Machine-learning estimates, not calculations

At the ML-HSE06 level, I hopping between interstitial positions in O₃Y₂ (Ia3̄, No. 206) (bixbyite, q=-1) shows a migration barrier of 1.43 eV.
At the ML-HSE06 level, a N–Li defect pair (N_O–Li_La) in hexagonal La₂O₃ (P3̄m1, No. 164) (remark: shallow levels aren't counted) shows a donor level (0/+) above Ev of 2.3 eV.